O7 Pd2 Y2 (Fd-3m, No. 227) was studied in ML-r²SCAN (remark: without LO-TO splitting), where its maximum zone-center phonon frequency (no LO-TO splitting) equals 656 cm⁻¹. Ac1 Ce1 Nb1 O6 (P312, No. 149) was studied in ML-PBE0 (remark: without LO-TO splitting), where its maximum zone-center phonon frequency (no LO-TO splitting) equals 688 cm⁻¹. Ba2 Ge3 K1 Sb1 Se1 (P21212, No. 18) was studied in ML-r²SCAN (remark: without LO-TO splitting), where its maximum zone-center phonon frequency (no LO-TO splitting) equals 260 cm⁻¹. Within ML-r2SCAN+rVV10, S4 Sb6 Se3 Te2 (P-4m2, No. 115) (remark: without LO-TO splitting) is found to have a maximum zone-center phonon frequency (no LO-TO splitting) of 281 cm⁻¹.